{"compound": "triclinic Ba2SnSe2S2", "space_group": "P1", "method": "ML-r²SCAN+rVV10", "compression modulus [GPa]": 32.5}
{"compound": "orthorhombic La3Ga2N4(001) surface", "space_group": "Immm", "method": "ML-r²SCAN+rVV10", "work function [eV]": 2.17}
{"compound": "CdS–InAlAs (50% In) heterointerface, (001) orientation, at the in-plane lattice constant of InP", "method": "ML-HSE06 + spin-orbit coupling", "remark": "this method failed a lab check", "valence band discontinuity ΔEv (positive if higher in CdS) [eV]": -1.15}
{"compound": "Ca2U2O7", "space_group": "P-1", "method": "ML-r²SCAN", "effective mass of a hole (m*h) [m₀]": 30.7}
{"compound": "AgCuMgSiTe4", "space_group": "I-4", "system": "(123) surface", "method": "ML-r²SCAN", "surface formation energy [J/m²]": 0.41}
{"compound": "monoclinic ZnHg2S3", "space_group": "C2/m", "system": "at 300 K", "method": "ML-r²SCAN", "isotopically pure lattice thermal conductivity [W/mK]": 0.74}
{"compound": "triclinic C14H10O2N4", "space_group": "P-1", "system": "substitutional Nb on the H site (Nb_H)", "method": "ML-r²SCAN with HSE06 band edges", "remark": "further charges may be stable", "charge-state transition level (+/0) referenced to the VBM [eV]": 1.73}
{"compound": "monoclinic YAsO3", "space_group": "C2/m", "method": "ML-HSE06", "ion-clamped dielectric constant": 3.65}
{"compound": "AlSb–InAlSb (18.75% In) heterointerface, (001) orientation, at the in-plane lattice constant of InSb", "method": "ML-HSE06 + spin-orbit coupling", "remark": "this method failed a lab check", "valence band discontinuity ΔEv (positive if higher in AlSb) [eV]": -0.03}
{"compound": "monoclinic LaAlAs2", "space_group": "P21", "method": "ML-r²SCAN", "compression modulus [GPa]": 63}
{"compound": "monoclinic Co2Al9(001)/cubic BaSnO3(100) interface", "method": "ML-r²SCAN+rVV10 with HSE06 band edges", "remark": "this method failed a lab check", "ΦBn [eV]": -0.74}
{"compound": "trigonal Ho5Tl3Co3Au", "space_group": "P3", "method": "ML-r²SCAN", "formation energy [eV/atom]": -0.35}
{"compound": "orthorhombic Ag4Mg2Al3(100) surface", "space_group": "Amm2", "method": "ML-r²SCAN", "surface formation energy [J/m²]": 0.89}
{"compound": "Cu with Br in solid solution (850 K)", "method": "ML-r²SCAN", "free energy of grain boundary segregation [eV]": -1.10}
{"compound": "β-Al0.75In0.25GaO3–β-Al0.5In0.25Ga1.25O3 heterointerface, (001) orientation, at the in-plane lattice constant of β-Al1.5Ga0.5O3", "method": "an ML model of a dielectric-dependent hybrid + spin-orbit coupling", "remark": "this method failed a lab check", "conduction band discontinuity ΔEc (positive if higher in β-Al0.5In0.25Ga1.25O3) [eV]": -0.26}
{"compound": "cubic GaSb(110) on cubic ScPdSb(110)", "method": "ML-r²SCAN+rVV10", "remark": "this method failed a lab check", "interfacial work of separation [J/m²]": 1.81}
{"compound": "YIn/SiGe(001) Schottky junction", "method": "ML-r²SCAN with HSE06 band edges", "remark": "this method failed a lab check", "ΦBn [eV]": 0.33}
{"compound": "cubic SrPtGe", "space_group": "P213", "system": "neutral Sr vacancy (V_Sr), Sr-rich", "method": "ML-r²SCAN", "ΔEf [eV]": 3.50}
{"compound": "Cu2NiF6", "space_group": "C2/m", "system": "(10-1) surface, from the bulk band edges", "method": "ML-r²SCAN+U", "ionization potential [eV]": 7.48}
{"compound": "rhombohedral Li3Ag3Sn", "space_group": "R3m", "method": "ML-r²SCAN", "direction-averaged coefficient of linear thermal expansion (CLTE) at room temperature [×10⁻⁶ K⁻¹]": 26.5}
{"compound": "Ba2Co(OH)6", "space_group": "P21/c", "method": "ML-r²SCAN+U", "remark": "without LO-TO splitting", "highest phonon wavenumber at q = 0 (without LO–TO splitting) [1/cm]": 3775}
{"compound": "orthorhombic MgSiO3 (magnesium metasilicate)", "space_group": "Pnma", "method": "ML-DD-r²SCANH with spin-orbit coupling", "predicted VBM–CBM gap [eV]": 9.68}
{"compound": "Pd in Au at 850 K", "method": "ML-r²SCAN", "free energy of grain boundary segregation [eV]": -0.06}
{"compound": "orthorhombic YAgGe2Se4", "space_group": "Fmm2", "method": "ML-r²SCAN", "average electron effective mass [m₀]": 0.271}
{"compound": "ErNiBC", "space_group": "Pca21", "method": "ML-r²SCAN", "compression modulus [GPa]": 176}
{"compound": "a-Ga10Ge5Si12P32S41", "method": "ML-r²SCAN+D3", "remark": "a learned potential made the glass", "formation energy [eV/atom]": -0.37}
{"compound": "AgScS2", "space_group": "C2/m", "method": "ML-r²SCAN", "average electron effective mass [m₀]": 0.82}
{"compound": "a-Si24Te6Se70", "method": "ML-r²SCAN+rVV10", "remark": "a learned potential made the glass", "material density [g/cm^3]": 3.66}
{"compound": "cubic NbNi4Cu", "space_group": "F-43m", "method": "ML-r²SCAN", "compression modulus [GPa]": 226}
{"compound": "WVB2", "space_group": "Pnma", "method": "ML-r²SCAN", "room-temperature resistivity [uOhm cm]": 24.6}
{"compound": "rhombohedral Sn2ZnAl3(02-21) surface", "space_group": "R-3m", "method": "ML-r²SCAN", "work function [eV]": 4.18}
{"compound": "a-Sn0.61Zr0.29La0.1O0.818N0.755", "method": "ML-r²SCAN+rVV10", "remark": "a learned potential made the glass", "material density [g/cm^3]": 6.20}